Properties predicted by machine learning for real and hypothetical materials

When amorphous (SiO2)0.675(Ta2O5)0.252(Al2O3)0.073 is calculated with ML-HSE (remark: a learned potential made the glass), the predicted E_gap (incl. tail states) is 5.0 eV.